Machine-learning estimates, not calculations

{"formula": "hexagonal gallium nitride", "case": "Y-vacancy pair (Y_Ga–Vac_Ga)", "xc": "surrogate DFT-HSE06", "E_b (positive = bound) for Y_Ga^× + Vac_Ga^• -> (Y_Ga-Vac_Ga)^• [eV]": 0.46}
{"formula": "monoclinic hafnia", "sg": "P21/c", "case": "Ba-O pair (Ba_Hf–O_i)", "xc": "ML-DFT-HSE06", "E_b (positive = bound) for Ba_Hf′′ + O_i^× -> (Ba_Hf-O_i)′′ [eV]": 0.97}